Predictions of a model fitted to DFT for known or invented materials

beryllium telluride (001) with a gadolinium disilicide overlayer was studied in ML-r2SCAN with HSE06 band edges (remark: this method failed a lab check; 4f levels left out), where its n-SBH equals 1.63 eV.
Au8CaRh4 (Pmn21) was studied in ML-r2SCAN meta-GGA, where its ħω_p equals 3.25 eV.
The (10-12) surface of Ca6N3IBr2 (P-3m1) (from the bulk band edges) was studied in ML-r2SCAN meta-GGA, where its VBM depth below vacuum equals 4.02 eV.
Within ML-r2SCAN meta-GGA, Ti2CrIr5 (Pbam) is found to have a ħω_p of 3.28 eV.